Q: What does ML-DFT (r2SCAN) give for tetragonal WCoPt6 [I4/mmm, No. 139]?
A: The ⟨ε2^inter⟩ (800–2500 nm) is 68.1.